Surrogate-model predictions

According to ML-estimated r2SCAN+rVV10, La$_{2}$Hf$_{2}$O$_{7}$(110) on an InGaSb$_{2}$(100) [zincblende (110)] substrate has a work of separation of 0.5 J/m^2.

According to ML-estimated r2SCAN+rVV10, Ni2Si(001) deposited on BaSnF6(10-10) (remark: this method failed a lab check: work of separation) has a work of separation of 0.5 J/m^2.

At the ML-estimated r2SCAN+rVV10 level, TiSi$_{2}$(021) (Cmcm) on a CaI$_{2}$(0001) substrate (remark: this method failed a lab check: work of separation) shows a work of separation of 0.2 J/m^2.

According to ML-estimated r2SCAN+rVV10, NiAl(110) in contact with CaCO$_{3}$(10$\bar{1}$4) (calcite structure) (remark: this method failed a lab check: a work of adhesion's change between two substrates) has a work of separation of 0.6 J/m^2.

According to ML-estimated r2SCAN+rVV10, Ni$_{3}$Ge(111) on a Ta$_{2}$Se(001) substrate has a work of separation of 0.9 J/m^2.

According to ML-estimated r2SCAN+rVV10, Hf$_{5}$Ge$_{3}$(10$\bar{1}$0) on a Bi$_{2}$TeO$_{6}$(010) substrate (remark: this method failed a lab check: work of separation) has a work of separation of 5.3 J/m^2.

At the ML-estimated r2SCAN+rVV10 level, NdAlO$_{3}$(11$\bar{2}$0) on a CaTiO$_{3}$(001) substrate shows a work of separation of 2.8 J/m^2.

According to ML-estimated r2SCAN+rVV10, Ni$_{2}$B(101) on a TiB$_{2}$(10$\bar{1}$2) substrate has a work of separation of 4.5 J/m^2.

At the ML-estimated r2SCAN+rVV10 level, Au(111) on Ta2O5(111) (B-type pentoxide structure) (remark: this method failed a lab check: a work of adhesion's change between two substrates) shows a work of separation of 0.5 J/m^2.

According to ML-estimated r2SCAN+rVV10, TaC(100) on a Ti$_{2}$InN(0001) substrate has a work of separation of 4 J/m^2.

At the ML-estimated r2SCAN+rVV10 level, I41/amd Mo2N(100) on R-3m KDyS2(10-14) (remark: this method failed a lab check: work of separation) shows a work of separation of 1.2 J/m^2.

At the ML-estimated r2SCAN+rVV10 level, TiNiSn(100) on an orthorhombic SrZrO$_{3}$(010) substrate shows a work of separation of 1.6 J/m^2.